These calculated values have been blurred a little, so none is exact

When Cl on O moving with a neighbouring V_O in charge state +1 in BeO (P63mc) (wurtzite) is calculated with approximate r2SCAN (remark: At the highest saddle the closed shell isn't the lowest electronic state), the long-range migration barrier (within the (0 0 1) plane) is 5.56 eV.
We ran approximate HSE06 on Cl(O) diffusing via V(O) with charge +3 in tetragonal SrTiO3 (remark: The guest and the vacancy have formal charges of one sign, so they may repel, and be kept together only by the definition) and found that its energy barrier for diffusion (excluding formation) (in all three dimensions) is 0.13 eV.
We ran approximate r2SCAN on substitutional N on the O sublattice diffusing with a O vacancy [-1] in HfO2 (polar orthorhombic) (remark: The program warned of excitonic_instability at the lowest form or on the highest hop, so an electronic state may not be the lowest; At the highest saddle the closed shell isn't the lowest electronic state; If the spin changes on the way, to 2 unpaired electrons, the barrier in HSE06 could be as low as 3.03 eV) and found that its rate-limiting migration barrier (along [0 0 1]) is 3.02 eV.
We ran approximate r2SCAN on the Pd interstitial [0] in Cu2O (Pn-3m) (cuprite) and found that its migration barrier (in all three dimensions) is 0.34 eV.
When Zr hopping via vacancies in NiSi (Pnma) (orthorhombic, on Ni's site, paired with a vacancy of Ni) is calculated with approximate r2SCAN, the energy barrier for diffusion (excluding formation) (along [0 1 0]) is 2.83 eV.
We ran approximate HSE06 on interstitial As in the +3 charge state in SnO2 (P42/mnm) (rutile) (remark: r2SCAN's barrier changed by -0.36 eV from the smaller supercell to the larger, so it may not be converged in the cell's size) and found that its migration barrier (in all three dimensions) is 1.69 eV.
When F in interstitial configuration in the -1 charge state in zinc-blende GaSb is calculated with approximate r2SCAN, the rate-limiting migration barrier (in all three dimensions) is 0.61 eV.
When Pt interstitial [+2] in Y2O3 (Ia-3) (bixbyite) is calculated with approximate HSE06, the long-range migration barrier (in all three dimensions) is 1.69 eV.
We ran approximate HSE06 on Sn atom at an interstitial site in the +2 charge state in CdTe (F-43m) (zinc-blende) and found that its diffusion barrier (in all three dimensions) is 0.9 eV.
When Ni on interstitial sites in charge state 0 in Si2N2O (Cmc21) (orthorhombic) is calculated with approximate HSE06, the migration barrier (along [0 0 1]) is 0.64 eV.
We ran approximate r2SCAN on interstitially diffusing B [+3] in YOF (rhombohedral) (remark: In r2SCAN a form with the displaced host atom further from the guest, or the host further rearranged, lies up to 0.2 eV below the lowest compact form; In r2SCAN the search met a form with two or more host atoms on other elements' sites, 1.2 eV under the path's top) and found that its migration barrier (within the (0 0 1) plane) is 0.75 eV.
When N on the Si site paired with a Si vacancy with charge -1 in silicon (unpaired electrons: 2) is calculated with approximate r2SCAN, the rate-limiting migration barrier (in all three dimensions) is 2.93 eV.